Predictions of a model fitted to DFT

crystal  symmetry  case  method  result
Ac2 Ce1 S3 Si3  I4/mmm  -  ML-DFT-r2SCAN  color coordinate L* 65
As1 Ge1 Lu1  P4/nmm  -  ML-DFT-r2SCAN  smallest eigenvalue of the unscreened plasma frequency tensor 3.0 eV
As1 Cr2 In3 Se9  Amm2  at a temperature of 300 K  ML-DFT-r2SCAN  lattice thermal diffusivity 1.0 mm²/s
Co1 Ga2 La4  P21/m  -  ML-DFT-r2SCAN  volume per atom 28 Å3/atom